Surrogate-model predictions

Compound & Method & Remark & Result \\
\hline
SmRh (110)/TaSi$_2$ (0001) interface & ML-estimated r2SCAN+rVV10 & - & interface separation energy 3.34 J m⁻² \\
La(111) on B2O3(01−11) (trigonal boria structure) & ML-estimated r2SCAN+rVV10 & this method failed a lab check: a work of adhesion's change between two substrates & work of interfacial separation per unit area 0.84 J m⁻² \\
PtTe (0001)/Ta$_2$N (0001) interface & ML-estimated r2SCAN+rVV10 & - & interface separation energy 2.41 J m⁻² \\
P21/m ZrTe3(10-1) on R-3m TlBiS2(0001) & ML-estimated r2SCAN+rVV10 & this method failed a lab check: work of separation & interface separation energy 0.31 J m⁻² \\
Pm-3m YbIn(100) on Cmce Ta3I7(001) & ML-estimated r2SCAN+rVV10 & this method failed a lab check: work of separation & interface separation energy 0.9 J m⁻² \\
TiAl$_3$ (001)/LuPd (100) interface & ML-estimated r2SCAN+rVV10 & - & interface separation energy 3.15 J m⁻² \\
Nb$_3$Au (111)/Th (111) interface & ML-estimated r2SCAN+rVV10 & - & interface separation energy 3.24 J m⁻² \\
CsBr (100)/KF (100) interface & ML-estimated r2SCAN+rVV10 & - & interface separation energy 0.15 J m⁻² \\
film of Cu$_3$Au (111) on Hf-ended HfB$_2$ (0001) & ML-estimated r2SCAN+rVV10 & this method has passed no lab check, and failed one on pairs that react & work of interfacial separation per unit area 4.21 J m⁻² \\
P42/mnm MgF2(110) on F-43m ZnS(110) & ML-estimated r2SCAN+rVV10 & - & interface separation energy 0.34 J m⁻² \\
InTaO$_4$ (110)/NaBr (110) interface & ML-estimated r2SCAN+rVV10 & - & interface separation energy 0.48 J m⁻² \\
tin (101)/potassium hexachloroplatinate (111) interface & ML-estimated r2SCAN+rVV10 & this method failed a lab check: work of separation & interface separation energy 0.41 J m⁻² \\